Predictions of a model fitted to DFT (not calculations):

[ML-r2SCAN+rVV10] C₇H₈ScN₄O₃ (space group P-1): hole mass = 10 m_e
[ML-r2SCAN+U] scandium manganese selenide (ScMnSe₃) (space group P-1): hole mass = 0.8 m_e
[ML-r2SCAN+rVV10] potassium zirconium selenide (K₅Zr₂Se₈) (space group R-3): hole mass = 5 m_e
[ML-r²SCAN] Cs2K2H6PdO8 (space group P1): hole mass = 20 m_e
[ML-r²SCAN] Sr2LaPaO6 (space group Pmm2): hole mass = 2.1 m_e
[ML-r2SCAN+rVV10] Cs₂AuH₂I (space group P4/mmm): hole mass = 0.9 m_e
[ML-r2SCAN+rVV10] BaBrF (space group Pnma): hole mass = 2.9 m_e
[ML-r²SCAN] Ba₂Pd(OH)₈ (space group P2₁/c): hole mass = 13 m_e